Predictions of a model fitted to DFT for possibly hypothetical materials (not first-principles results).

| Formula | Functional | Remark | Static dielectric constant |
|---|---|---|---|
| amorphous Zn55P23Si22 oxide | ML-r2SCAN | a learned potential made the glass | 7.9 |
| a-(ZnO)0.651(In2O3)0.183(SiO2)0.166 | ML-r2SCAN | a learned potential made the glass | 12.6 |
| a-Ga20Ge16Te55S9 (at.%) | ML-r2SCAN | a learned potential made the glass | 20.5 |
| a-(La2O3)0.37(SiO2)0.519(Al2O3)0.111 | ML-r2SCAN | a learned potential made the glass | 14.8 |
| a-Hf0.64Y0.19Zr0.17O1.18N0.48 | ML-r2SCAN | a learned potential made the glass | 23.0 |
| amorphous Zn$_{0.6}$In$_{0.19}$Ga$_{0.14}$Al$_{0.07}$O$_{1.2}$ | ML-r2SCAN | a learned potential made the glass | 12.8 |
| a-(SiO2)0.667(WO3)0.292(Ga2O3)0.042 | ML-r2SCAN | a learned potential made the glass | 5.38 |
| a-(SiO2)0.693(Al2O3)0.17(P2O5)0.137 | ML-r2SCAN | a learned potential made the glass | 4.33 |
| a-Al6Se90S4 (at.%) | ML-r2SCAN | a learned potential made the glass | 8.2 |
| a-Lu0.94Zr0.06O0.75N0.52 | ML-r2SCAN | a learned potential made the glass | 18.6 |
| a-(ZnO)0.787(Ga2O3)0.124(HfO2)0.09 | ML-r2SCAN | a learned potential made the glass | 13.2 |
| amorphous Pb30Sb29La25Al16 oxide | ML-r2SCAN | a learned potential made the glass | 16.9 |